Estimates, from a fitted model

Columns: ML-estimated polycrystalline shear modulus [gigapascals]; ML-estimated volume per atom V₀ [Å³]
Mn$_{2}$S$_{7}$: 26.9, 20.1
MnTiAg2: 41.9, 16.48
DyWB2: 133, 12.95
BaGd$_{2}$B$_{2}$O$_{7}$: 45.9, 13.03
Dy$_{2.1}$Ga$_{5.9}$O$_{12}$: 77, 11.52
Hf$_{3}$N$_{10}$Si$_{3}$Sr$_{3}$: 82, 13.50
AuFe$_{2}$ (Fd$\bar{3}$m): 50, 13.87
LaNi2.85Fe2.15 (P6/mmm): 43.3, 15.18
ZrSnO4: 90, 11.81
NbAsO$_{4}$: 35.9, 13.21
Na$_{3}$GaN$_{2}$: 34.5, 14.41
Ba$_{0.42}$Ru$_{4}$Sb$_{8.93}$Sn$_{3.07}$: 55, 23.1
MnP$_{3}$: 96, 14.45
MgZrNi$_{2}$Sb$_{2}$: 55, 18.51
Ni0.28Rh1.72P (P-62m): 69, 13.06
CdPbF6: 13.9, 15.49